Properties predicted by machine learning for possibly hypothetical materials (not simulated directly):

We ran ML-r2SCAN on Ca5HfN6 [C2/m] and found that its electron-phonon resistivity at 300 K is 70 uOhm cm.

We ran ML-PBEsol on FeZr2 [I4/mmm] and found that its electron-phonon resistivity at 300 K is 30 uOhm cm.

When Au6In3Y2 [R-3c] is calculated with ML-r2SCAN, the electron-phonon resistivity at 300 K is 66 uOhm cm.

We ran ML-r2SCAN on BaBi3Pt [Pmn2_1] and found that its electron-phonon resistivity at 300 K is 88 uOhm cm.